Properties predicted by machine learning for materials that may not exist.

[ML-r2SCAN+rVV10] Ba4SeS3 (C2/m), at 300 K: C_V/V = 1.2 MJ/(m³ K)
[ML-r2SCAN] Sc₃InGa₂₂N₂₆ (Fmmm, orthorhombic), absolute temperature 300 K: C_V/V = 2.7 MJ/(m³ K)
[ML-r2SCAN] Mg₂Ta₂O₅ (P1̄, triclinic), absolute temperature 300 K: C_V/V = 2.8 MJ/(m³ K)
[ML-r2SCAN] RbC₄O₂N₂H₃Po (C2/m, monoclinic), absolute temperature 300 K: C_V/V = 1.5 MJ/(m³ K)